an ML model of a dielectric-dependent hybrid + spin-orbit coupling predicts that PbHfO3/Ba0.5Pb0.5TiO3 on Sr0.5Ca0.5TiO3(001) (remark: this method failed a lab check) has a valence band offset of the first layer with respect to the second layer of -0.16 eV.

an ML model of a dielectric-dependent hybrid + spin-orbit coupling gives β-Al1.5In0.25Ga0.25O3/β-AlIn0.25Ga0.75O3 on β-Ga2O3(010) (remark: this method failed a lab check) a valence band offset of the first layer with respect to the second layer of -0.11 eV.

an ML model of a dielectric-dependent hybrid + spin-orbit coupling gives the junction between AgNbO3 and KTaO3, strained to SrTiO3 (001) (remark: this method failed a lab check) a valence band offset of the first layer with respect to the second layer of 1.06 eV.

an ML model of a dielectric-dependent hybrid + spin-orbit coupling gives the junction between PbTiO3 and LaGaO3, strained to BiAl0.75Ga0.25O3 (001) (remark: this method failed a lab check) a valence band offset of the first layer with respect to the second layer of 1.39 eV.